According to ML-r2SCAN meta-GGA, a neutral missing chromium atom in cubic V₆CrSi (space group Pm3̄) (chromium chemical potential at its upper limit) has a formation enthalpy of 3.14 eV. According to ML-HSE06 hybrid DFT, a (100) slab of cubic Sc₄C₃ (space group I4̄3d) (from the bulk band edges) has an IP of 2.90 eV.